Approximate values from a learned model for real and hypothetical materials (not first-principles results).

## tetragonal BaAuPt$_2$ (space group P4/nmm, no. 129)
ML-r2SCAN+rVV10 results
imaginary part of the interband dielectric function at 1 eV: 11.5

## trigonal CrSeBr (space group P3m1, no. 156)
ML-r2SCAN+rVV10 shifted to the HSE06 gap results
RI (long-wavelength limit): 2.61

## monoclinic LiAs (space group P2$_1$/c, no. 14)
ML-r2SCAN+rVV10 results
negative ratio of transverse to axial strain: 0.253

## tetragonal CaAg$_2$Se$_2$ (space group I4/mmm, no. 139)
ML-r2SCAN meta-GGA results
energy separation ΔE to the next valence band: 0.005 eV

## TlNpS2Cl (space group P21/m)
ML-r2SCAN+rVV10 shifted to the HSE06 gap results
predicted onset energy in excess of the band gap E$_g$: 0.147 eV

## Th3Ag3SbS8 (space group R-3m)
ML-r2SCAN meta-GGA results
imaginary part of the interband dielectric function at 5 eV: 8.21

## triclinic Yb$_2$TmRu$_6$O$_{18}$ (space group P-1, no. 2)
ML-r2SCAN meta-GGA results
remark: 4f moments left out
min(E$_{non}$-FM) − E$_{FM}$: -47 meV per magnetic atom

## monoclinic SrMnP$_2$O$_7$ (space group P2$_1$/c, no. 14)
ML-HSE06 hybrid DFT results
high-frequency polarizability α$_∞$: 12.5 Å³ per formula unit

## cubic Fe$_4$ZnSi$_3$ (space group Im-3m, no. 229)
ML-DFT (PBEsol) results
largest site-resolved magnetic moment: 0.299 Bohr magnetons

## orthorhombic Sr$_4$In$_3$Ga (space group Pmm2, no. 25)
ML-r2SCAN meta-GGA results
total DOS at the Fermi energy calculated with SOC: 0.484 per eV per atom

## Sr2MgSc4In5 (space group Cmmm)
ML-r2SCAN meta-GGA results
dielectric loss factor ε″ at 633 nm wavelength: 19.0

## hexagonal Nb$_6$CoSi$_2$ (space group P-62m, no. 189)
ML-r2SCAN meta-GGA results
width of the photon-energy range with hyperbolic dispersion: 0.000 eV